According to ML-r2SCAN meta-GGA, the (021) surface of Zn3Ag6Ge2 (P-1) has a workfunction of 4.44 eV.
At the ML-r2SCAN meta-GGA level, the (130) surface plane of Sr<sub>2</sub>LaSbO<sub>6</sub> (No. 36) shows a VBM depth below vacuum of 4.32 eV.
At the ML-r2SCAN meta-GGA level, ZnTi2GeO6 (R3) shows a static dielectric constant κ of 37.0.
At the ML-r²SCAN+rVV10 level, LiAgF<sub>6</sub> (No. 163) shows a bulk elastic modulus of 33.8 GPa.
At the ML-r2SCAN meta-GGA level, the (001) surface of Ti2MoIr (P4/mmm) shows a workfunction of 3.96 eV.
According to ML-r2SCAN meta-GGA, CaMg<sub>12</sub>Zn<sub>23</sub>O<sub>36</sub> (No. 8) (300 K) has a k<sub>L</sub> (no isotope scattering) of 17.5 W/m·K.
According to ML-r²SCAN+U, Gd<sub>3</sub>Ga<sub>5</sub>O<sub>12</sub> garnet (300 K) has a k<sub>L</sub> (no isotope scattering) of 7.4 W/m·K.
According to an ML model of a dielectric-dependent hybrid + SOC, the Ca<sub>0.5</sub>Sr<sub>0.5</sub>SnO<sub>3</sub>/Pb<sub>0.5</sub>Ba<sub>0.5</sub>SnO<sub>3</sub> heterojunction grown on AgNbO<sub>3</sub>(001) (remark: this method failed a lab check) has a valence band lineup (Sr<sub>0.5</sub>Ca<sub>0.5</sub>SnO<sub>3</sub> measured from Ba<sub>0.5</sub>Pb<sub>0.5</sub>SnO<sub>3</sub>) of -0.89 eV.
At the ML-optB86b-vdW level, NaNi<sub>4</sub>P<sub>3</sub> (No. 123) shows a formation energy from the elements of -0.56 eV atom⁻¹.
At the ML-RPBE level, the (001) surface of SrGaP (P4/nmm) shows a DFT-RPBE adsorption energy E<sub>ads</sub> of O of -0.33 eV.
According to ML-r²SCAN+rVV10, amorphous Hf<sub>0.6</sub>Ga<sub>0.4</sub>O<sub>1.8</sub> (remark: a learned potential made the glass) has a mass density of 7.95 g/cm³.
According to ML-r²SCAN+rVV10 with HSE06 band edges, a zinc dopant on a cadmium site (ZnCd) in MgCd<sub>3</sub>S<sub>4</sub> (No. 215) (remark: further charges may be stable) has a (1-/0) level relative to the valence band maximum of 3.26 eV.
According to ML-HSE06 hybrid DFT, the (110) surface plane of Mg<sub>2</sub>GeS<sub>4</sub> (No. 141) (from the bulk band edges) has a VBM depth below vacuum of 7.24 eV.
According to ML-r²SCAN+rVV10 with HSE06 band edges, MoSe<sub>2</sub> (0001) on top of BiOI (001) has a valence band lineup (MoSe<sub>2</sub> measured from BiOI) of 1.59 eV.
At the ML-RPBE level, the (100) surface plane of TbPdIn (No. 62) shows a DFT-RPBE adsorption energy E<sub>ads</sub> of C of 2.68 eV.
At the ML-r2SCAN meta-GGA level, Ga<sub>10</sub>Fe<sub>3</sub>Si<sub>6</sub>C<sub>2</sub> (No. 1) (remark: without LO-TO splitting) shows a highest phonon wavenumber at q = 0 (without LO–TO splitting) of 651 cm⁻¹.
At the ML-r2SCAN meta-GGA level, InW<sub>4</sub>O<sub>4</sub> (No. 166) shows a bulk elastic modulus of 156 GPa.
According to ML-r2SCAN meta-GGA, the (001) surface plane of LaPdZnGa<sub>2</sub> (No. 119) has a workfunction of 2.58 eV.
At the ML-r2SCAN meta-GGA level, Zn<sub>2</sub>InGa<sub>3</sub> (No. 12) shows a bulk elastic modulus of 59 GPa.
At the ML-r²SCAN with HSE06 band edges level, F on O's site in Ba3Y3Lu6TaO19 (P1) (in the growth that favours it most) (remark: further charges may be stable) shows a defect formation energy E^f for a mid-gap Fermi level of -0.79 eV.
At the ML-r²SCAN+rVV10 level, amorphous gallium tin indium oxide (Sn/(Ga+Sn+In) = 0.26, In/(Ga+Sn+In) = 0.18) (remark: a learned potential made the glass) shows a formation energy per atom of -1.89 eV atom⁻¹.
At the ML-HSE06 hybrid DFT level, Cu<sub>3</sub>AgPu<sub>2</sub>S<sub>6</sub> (No. 12) shows a predicted bandgap energy of 0.52 eV.
At the ML model of a dielectric-dependent hybrid + SOC level, the Sr<sub>0.5</sub>Pb<sub>0.5</sub>Hf<sub>0.5</sub>Ti<sub>0.5</sub>O<sub>3</sub>/Sr<sub>0.5</sub>Pb<sub>0.5</sub>Sn<sub>0.25</sub>Ti<sub>0.75</sub>O<sub>3</sub> heterojunction grown on NdScO<sub>3</sub>(001) (remark: this method failed a lab check) shows a conduction band lineup (Sr<sub>0.5</sub>Pb<sub>0.5</sub>Sn<sub>0.25</sub>Ti<sub>0.75</sub>O<sub>3</sub> measured from Sr<sub>0.5</sub>Pb<sub>0.5</sub>Hf<sub>0.5</sub>Ti<sub>0.5</sub>O<sub>3</sub>) of -0.77 eV.
At the ML-HSE06 + SOC level, the GaP/Ga<sub>0.0625</sub>Al<sub>0.9375</sub>P heterojunction grown on AlAs(001) (remark: this method failed a lab check) shows a conduction band lineup (Al<sub>0.9375</sub>Ga<sub>0.0625</sub>P measured from GaP) of -0.29 eV.